Q: What does ML-r2SCAN+rVV10 with HSE06 band edges give for Pt(110) (Fm-3m)/LuVO4(100) (I4_1/amd) (remark: this method failed a lab check)?
A: The electron barrier is 0.87 eV.

Q: What does ML-r2SCAN+rVV10 with HSE06 band edges give for Y4C5(010) (Pbam)/BeTe(100) (F-43m) (remark: this method failed a lab check)?
A: The electron barrier is 1.31 eV.

Task: estimate the ML-r2SCAN+rVV10 with HSE06 band edges result for TaIr3(110) (Pm-3m)/AlN(11-20) (P6_3mc) (remark: this method failed a lab check).
Answer: electron barrier 2.98 eV

Task: estimate the ML-r2SCAN+rVV10 with HSE06 band edges result for NbP(001) (I4_1md)/LaYO3(110) (Pnma) (remark: this method failed a lab check).
Answer: electron barrier 2.41 eV

Q: What does ML-r2SCAN+rVV10 with HSE06 band edges give for Ti3InN(100) (Pm-3m)/La2O3(110) (Ia-3) (remark: this method failed a lab check)?
A: The electron barrier is 0.90 eV.

Q: What does ML-r2SCAN+rVV10 with HSE06 band edges give for Mn2Au(001) (I4/mmm)/MgSiN2(010) (Pna2_1) (remark: this method failed a lab check)?
A: The electron barrier is 2.88 eV.

Task: estimate the ML-r2SCAN+rVV10 with HSE06 band edges result for PdAs2(111) (Pa-3)/YOF(0001) (R-3m) (remark: this method failed a lab check).
Answer: electron barrier 3.36 eV

Q: What does ML-r2SCAN+rVV10 with HSE06 band edges give for TiSi(001) (Pnma)/MgMoN2(10-10) (P6_3/mmc) (remark: this method failed a lab check)?
A: The electron barrier is 1.30 eV.

Task: estimate the ML-r2SCAN+rVV10 with HSE06 band edges result for CaAg(010) (Cmcm)/CaO2(001) (I4/mmm) (remark: this method failed a lab check).
Answer: electron barrier 1.68 eV

Q: What does ML-r2SCAN+rVV10 with HSE06 band edges give for MoSi2(001) (I4/mmm)/LaP(100) (Fm-3m) (remark: this method failed a lab check)?
A: The electron barrier is -0.40 eV.

Task: estimate the ML-r2SCAN+rVV10 with HSE06 band edges result for NiAl(110) (Pm-3m)/InF3(01-12) (R-3c) (remark: this method failed a lab check).
Answer: electron barrier 0.52 eV

Q: What does ML-r2SCAN+rVV10 with HSE06 band edges give for CuAl(001) (C2/m)/GeTe(11-20) (R3m) (remark: this method failed a lab check)?
A: The electron barrier is 0.59 eV.